ML-r²SCAN gives Mg2PtPuO6 (magnesium platinum plutonium oxide) (space group C2/m, #12) a predicted band gap of 0.72 eV.
ML-r²SCAN gives Mg2NbIr2 (space group Cmmm) a predicted band gap of 0.00 eV.